Approximate values from a learned model for materials that may not exist (not simulated directly)

According to ML-r2SCAN with HSE06 band edges, the Te self-interstitial (Teᵢ) in InMg₂PTe₄ [Pmn2₁] (remark: further charges may be stable) has a transition level above valence band (+1/0) of 0.39 eV.

At the ML-r2SCAN with HSE06 band edges level, N on Ge's site in Ag2Sn3GeS3O6 [P3m1] (remark: further charges may be stable) shows a transition level above valence band (+1/0) of 0.68 eV.